Rough figures, taken from calculations and perturbed at random.

With exchange and correlation described by approximate dielectric-dependent hybrid with spin–orbit coupling, the valence-band offset (SrZr0.25Sn0.75O3 minus BaTiO3) for the junction between SrSn0.75Zr0.25O3 and BaTiO3 on BaTiO3(001) is about -1.0 eV.
Question: For the junction between PbHfO3 and Pb0.5Sr0.5ZrO3 on PbHfO3(001), what is the valence-band offset (PbHfO3 minus Sr0.5Pb0.5ZrO3) in approximate dielectric-dependent hybrid with spin–orbit coupling? Answer: about -0.01 eV.
With exchange and correlation described by approximate HSE06 with spin–orbit coupling, the valence-band offset (CdS0.875Te0.125 minus Zn0.1875Mg0.8125Se) for CdS0.875Te0.125/Zn0.1875Mg0.8125Se on InP(001) is about 0.6 eV.
With approximate HSE06 with spin–orbit coupling, the valence-band offset (AlAs0.3125P0.6875 minus Al0.9375Ga0.0625P) for the junction between AlP0.6875As0.3125 and Ga0.0625Al0.9375P on In0.0625Ga0.9375P(001) is 0.41 eV.
For BaGeO3/SrHfO3 on NdScO3(001), the approximate dielectric-dependent hybrid with spin–orbit coupling valence-band offset (BaGeO3 minus SrHfO3) is 0.6 eV.
When the junction between KNb0.75Ta0.25O3 and KNbO3 on KTa0.25Nb0.75O3(001) is treated with approximate dielectric-dependent hybrid with spin–orbit coupling, the valence-band offset (KTa0.25Nb0.75O3 minus KNbO3) is -0.06 eV.
For the junction between Ga0.3125Al0.6875As and Al0.5Ga0.5As0.8125P0.1875 on GaAs(001), the valence-band offset (Al0.6875Ga0.3125As minus Al0.5Ga0.5As0.8125P0.1875) expected from approximate HSE06 with spin–orbit coupling is -0.1 eV.
Approximate HSE06 with spin–orbit coupling | Al0.6875Ga0.3125N/In0.1875Al0.8125N on Al0.6875Ga0.3125N(10−10) (remark: this method failed a lab check: barrier for holes) | valence-band offset (Al0.6875Ga0.3125N minus In0.1875Al0.8125N) | about -0.6 eV
In approximate HSE06 with spin–orbit coupling, the valence-band offset (ZnO minus Mg0.125Cd0.0625Zn0.8125O) associated with the junction between ZnO and Mg0.125Cd0.0625Zn0.8125O on ZnO(10−10) (remark: this method failed a lab check: barrier for holes) is -0.29 eV.
The approximate HSE06 with spin–orbit coupling prediction for the valence-band offset (InP minus In0.4375Al0.5625As0.625P0.375) of the junction between InP and In0.4375Al0.5625As0.625P0.375 on InP(001) is about -0.16 eV.
The approximate HSE06 with spin–orbit coupling number for the valence-band offset (InAs0.5Sb0.5 minus Al0.0625Ga0.9375Sb) of the junction between InSb0.5As0.5 and Ga0.9375Al0.0625Sb on GaSb(001) is about -0.24 eV.
We report the approximate HSE06 with spin–orbit coupling valence-band offset (In0.1875Ga0.8125N minus Al0.5Ga0.5N) for the junction between Ga0.8125In0.1875N and Ga0.5Al0.5N on In0.1875Al0.8125N(0001) (remark: this method failed a lab check: barrier for holes) as about 0.67 eV.
Entry for Si0.6875Ge0.3125/Si0.40625Ge0.59375 on Si(001): approximate HSE06 with spin–orbit coupling valence-band offset (Si0.6875Ge0.3125 minus Si0.40625Ge0.59375) = about -0.35 eV.
